Approximate values from a learned model

ML-DFT-r2SCAN run on CuIrSc4 [F-43m] finished: plasma frequency ω_p = 1.21 eV
ML-r2SCAN with HSE06 band edges run on Cu2Se3Ti [C2/m], H_i center, growth conditions giving the lowest defect formation energy (remark: further charges may be stable) finished: energy of defect formation with the Fermi level at the gap centre = 1.61 eV
ML-r2SCAN with HSE06 band edges run on Sr2PbO4 [I4/mmm], interstitial Sr (remark: further charges may be stable) finished: charge-state transition level (+/0) referenced to the VBM = 2.55 eV
ML-DFT-r2SCAN run on NbIr3/β-Ga2O3(010) interface finished: interfacial energy = 2.16 J/m2